All results below come from a machine-learned surrogate that estimates what the named method would give; none is a calculation or measurement. Some random noise has been added.

The predicted total complex binding energy (summed formation energies of the neutral constituents minus that of the neutral cluster) for the SZn2V cluster in germanium, using ML-estimated HSE06, is about 4.0 eV.
Modelling a complex of one vacancy and one In and two Bi on adjoining lattice sites in silicon with ML-estimated HSE06, one finds that the total binding energy (neutral cluster relative to all its separate neutral parts, positive if bound) is 5.2 eV.
With the ML-estimated HSE06 functional, the neutral-pair binding energy for the H interstitial and substitutional Re on the Ge site on neighbouring sites in SiGe, ordered as zinc blende (the real alloy is random) works out to about 2.4 eV.
This section concerns a vacancy with two Mg and two Bi on neighbouring lattice sites in Si (remark: all defects neutral), whose cumulative binding energy in ML-estimated HSE06 is 7.28 eV.
For an interstitial Li atom held at the dopant-decorated vacancy Mg2V in germanium, the ML-estimated HSE06 capture energy (drop in energy on adding one neutral interstitial to the neutral cluster) is 1.2 eV.
Based on ML-estimated HSE06, the defect-pair binding energy for a single Ni interstitial with Na on the Ge sublattice as its nearest neighbour in SiGe (F-43m) (remark: all defects neutral) is estimated at about 2.40 eV.
In ML-estimated HSE06, the total binding energy (fully separated minus clustered, neutral charge states throughout) associated with a single BeBi3V defect in Ge (Fd-3m) is about 5.9 eV.
Question: For the 1NN complex of interstitial S with an interstitial Au atom in Ge (Fd-3m), what is the pair stabilization energy (energy saved by combining two neutral defects into a neutral complex) in ML-estimated HSE06? Answer: 1.1 eV.
ML-estimated HSE06 puts the binding energy (energy released when two neutral defects form a neutral pair) for La on the Ge sublattice with Sc on the Ge sublattice as its nearest neighbour in SiGe (F-43m) at 1.8 eV.
This section concerns the complex formed when the Hf interstitial joins a dopant-vacancy complex of composition B2V in germanium, whose capture energy (drop in energy on adding one neutral interstitial to the neutral cluster) in ML-estimated HSE06 is about 4.8 eV.
The short answer is that the ML-estimated HSE06 attachment energy (one extra neutral interstitial joining a neutral cluster, positive if bound) for a vacant site bordered by four Zn in substitutional positions in Ge (Fd-3m) after capturing interstitial Hf is 1.95 eV.
We report the ML-estimated HSE06 pairwise binding energy for Ge containing substitutional Sr and a single Mn interstitial as nearest neighbours (remark: all defects neutral) as 2.27 eV.
For the pairwise binding energy of Na on the Si sublattice and Cr on the Si sublattice on neighbouring sites in silicon (remark: all defects neutral), ML-estimated HSE06 yields 1.70 eV.
